* Be0.5Y0.5O1.07N0.12 on a GaN substrate: ML-r2SCAN with hybrid band edges (remark: a learned potential made the glass; this method failed a lab check) conduction band offset (Be0.5Y0.5O1.07N0.12 relative to GaN) 1.72 eV
* hexagonal Li2AlInSe4 [P63mc], neutral vacancy on the Al sublattice (V(Al)), Al-rich: ML-r2SCAN defect formation energy 4.86 eV
* rhombohedral Y11Ni2Hg3Te10 [R3m]: ML-r2SCAN electrical resistivity at 300 K 113 μΩ·cm
* cubic Sn [Fm-3m], dilute-limit Ga incorporation: ML-r2SCAN dissolution energy from the elemental solute 0.36 eV
* 1L phosphorene supported on Ru (11-20): ML-r2SCAN+rVV10 unrelaxed work of separation W_sep 6.09 J m-2
* triclinic Ca16CeZr15O48 [P-1]: ML-HSE06 ion-clamped dielectric constant 3.93
* monoclinic CsKZrS3 [C2/c], (001) face, from the bulk band edges: ML-HSE06 ionization potential (IP) 5.18 eV
* In4As3P [Pmm2], neutral As vacancy, As-rich: ML-r2SCAN+rVV10 defect formation energy 2.74 eV
* trigonal CaLa7Mg5Nb3O24 [P3m1]: ML-r2SCAN average electron effective mass 3.4 m_e
* KErTe2 (0001) covered by PtS2 (0001): ML-r2SCAN+rVV10 (remark: this method failed a lab check) work of interfacial separation 0.33 J m-2
* AgNbO3/AgTa0.5Nb0.5O3 on SrZr0.75Sn0.25O3(001): an ML model of a dielectric-dependent hybrid + SOC (remark: this method failed a lab check) valence band offset (AgNbO3 relative to AgTa0.5Nb0.5O3) 0.12 eV
* orthorhombic Zr3B2MoRu6 [Amm2], (001) face: ML-r2SCAN work function 3.94 eV
* tetragonal HfGeO4 [I41/a]: ML-r2SCAN G 102 GPa
* tetragonal HgZn3Si4As8 [P-4], Zn-site Mg (Mg(Zn)): ML-HSE06 (remark: further charges may be stable) (0/−) charge transition level above the VBM 1.91 eV
* M-LiTa3O8, O-site Br (Br(O)): ML-r2SCAN with HSE06 band edges (remark: further charges may be stable) (+/0) charge transition level above the VBM 4.53 eV
* amorphous In18Sb9Te60Se13: ML-r2SCAN with HSE06's shift (remark: a learned potential made the glass; this method failed a lab check) estimated optical band gap Eg from the Tauc plot 0.75 eV